Within ML-r²SCAN, AgCu(IO3)3 (P-1) is found to have a ΔE to next CB (same spin) of 1.02 eV.

MnO$_6$PbSe$_2$ (Pnma, No. 62) was studied in ML-r2SCAN+U, where its ΔE to next CB (same spin) equals 0.03 eV.

Within ML-r²SCAN, Ce$_2$Na$_3$NpS$_6$ (C2/m, No. 12) is found to have a ΔE to next CB (same spin) of 0.10 eV.

GeNiO$_6$Sn (P$\bar{3}$1c, No. 163) was studied in ML-r2SCAN+U, where its ΔE to next CB (same spin) equals 0.01 eV.

K2GdYSe4 (P-3m1) was studied in ML-r2SCAN+rVV10, where its ΔE to next CB (same spin) equals 0.00 eV.

Na2CuMnF6 (Pmn21) was studied in ML-r2SCAN+U, where its ΔE to next CB (same spin) equals 0.03 eV.

Within ML-r2SCAN+U, MnO$_{12}$S$_3$Zr (R3c, No. 161) is found to have a ΔE to next CB (same spin) of 0.01 eV.

HfMnO$_5$Zn (P$\bar{1}$, No. 2) was studied in ML-r2SCAN+U, where its ΔE to next CB (same spin) equals 0.06 eV.